Estimates, from a fitted model

# ML-estimated shear modulus G [GPa]; ML-estimated Young's modulus [gigapascals]; ML-estimated enthalpy of formation from the elements [eV/atom]; ML-estimated thermal conductivity [W/(m K)]; ML-estimated Debye temperature Θ_D [kelvins]
Se$_{0.04}$Ge$_{0.96}$ | 38.7, 94, -0.01, 8.6, 327
TaVMo | 68, 185, -0.11, 47.7, 326
clinopyroxene CaFe(GeO$_{3}$)$_{2}$ | 48.6, 122, -2.2, 3.70, 445
BeSb | 53, 125, -0.03, 14.8, 361
Fm$\bar{3}$m DyAlCu$_{2}$ | 39.9, 105, -0.41, 28.5, 291
Gd$_{2}$Mn$_{3}$Si$_{3}$O$_{12}$ | 60, 147, -3.1, 2.16, 490
Bi2Zn3 | 15.1, 40.1, -0.02, 1.81, 158
Ba$_{0.92}$Pt$_{4}$Sb$_{9.8}$Sn$_{2.2}$ | 36.2, 96, -0.49, 3.81, 213
MnSbS | 31.4, 75, -0.56, 2.73, 269
Ti$_{2}$N$_{2}$O | 90, 241, -2.1, 7.7, 628
Fe$_{1.7}$Al$_{0.3}$O$_{3}$ | 76, 209, -2.0, 7.6, 607
Ti6AlNiC4 | 116, 282, -0.8, 12.2, 679
N$_{0.94}$S$_{0.06}$O$_{2}$ | 6.3, 15.8, -0.17, 2.08, 220
Lu$_{2}$Co | 17.3, 48.4, -0.24, 3.59, 168
Ga$_{0.61}$Ni$_{0.46}$Al$_{0.0279}$Co$_{0.9021}$ | 68, 185, -0.28, 24.1, 375
MoNbTa | 68, 188, -0.12, 60, 307
P4$_{2}$/mnm Ta$_{0.9}$Nb$_{0.1}$CrO$_{4}$ | 113, 282, -2.8, 4.65, 545
TeSO$_{2}$ | 12.5, 31.4, -0.9, 2.51, 206
CdAgF3 | 20.6, 54, -1.9, 1.65, 249
Re$_{3}$Sb$_{7}$ | 71, 176, 0.02, 5.6, 288
CoH$_{5}$SeIO$_{5}$ | 13.1, 33.6, -0.9, 1.22, 258
MgCo$_{24}$Ni$_{4}$ | 75, 199, -0.02, 73, 435
AlGeO3 | 78, 201, -2.6, 25.7, 622
Mg$_{3}$Al$_{2}$Ge$_{3}$O$_{12}$ | 85, 216, -2.7, 4.30, 665